We used a machine-learned model to estimate what the named method would give for every value below; these are not calculations or measurements. Some random noise has been added.

For a defect pair in SiGe (F-43m) with N substituting for Si next to a single In atom replacing Ge, ML-estimated HSE06 gives the pair binding strength (energy by which the neutral pair lies below its separate neutral constituents) as 2.2 eV.
Applied to Cr(110) on CaF2(111) (fluorite structure) with 7.9e14 C atoms per square centimetre where the two meet (remark: this method failed a lab check: a work of adhesion's change between two substrates), ML-estimated r2SCAN+rVV10 gives the work of separation after relaxation as about 0.6 J/m².
In this work, the neutral-interstitial binding energy for a vacancy whose nearest neighbours include four Ga in germanium with an interstitial S atom attached at the ML-estimated HSE06 level is 5.5 eV.
As for the P3MgV complex in germanium, the total association energy (energy released when the vacancy and all dopants come together, all species neutral) with ML-estimated HSE06 comes out at about 6.0 eV.
Checked the ML-estimated HSE06 neutral-interstitial binding energy for the C_i defect bound to the dopant-decorated vacancy S4V in germanium and got 1.15 eV.
Property: interface segregation energy; system: a single Ta interstitial at the buried interface of Ni3Si (Cu3Au type)-covered Ge(001) (remark: an idealized interface); ML-estimated r2SCAN value: about -3.4 eV.
The relaxed film-substrate work of separation for the Ru(0001)/zircon-type YVO4(100) interface after the addition of 11.2 atoms/nm² of Si (remark: this method failed a lab check: a work of adhesion's change between two substrates), according to ML-estimated r2SCAN+rVV10, is about 1.34 J/m².
What does ML-estimated r2SCAN give for the relaxed work of separation (impurity left on the energetically preferred surface) of the Cu(001)/Al2O3(0001) (corundum structure) interface with an amount of Ti equivalent to 0.40 ML (remark: not checked against measurements)? 2.5 J/m2.
According to ML-estimated r2SCAN+rVV10, the relaxed separation energy per unit area for the Ru(0001)/CdF2(111) (fluorite structure) stack with 12.6 atoms of F per square nanometre between the layers (remark: this method failed a lab check: a work of adhesion's change between two substrates) equals 0.50 J/m².
ML-estimated HSE06 neutral-state binding energy for the Zr_i defect as a nearest neighbour of C at a site normally held by W in bulk 2H-WSe2: 5.2 eV.
Note on a defect pair in SiGe, ordered as zinc blende (the real alloy is random) with the Ag-on-Ge substitution next to W occupying one Ge site: binding energy (cost of moving the two defects far apart, all species neutral) with ML-estimated HSE06 is 1.0 eV.
For the Fe3Si/Si(111) interface with an extra O atom between lattice sites (remark: an idealized interface), the ML-estimated r2SCAN segregation energy (best interface site versus semiconductor bulk, negative values favour pile-up) is -0.7 eV.
The capture energy (drop in energy on adding one neutral interstitial to the neutral cluster) obtained with ML-estimated HSE06 for an extra Na atom between lattice sites attached to a vacant site bordered by two C in substitutional positions in silicon is 3.7 eV.
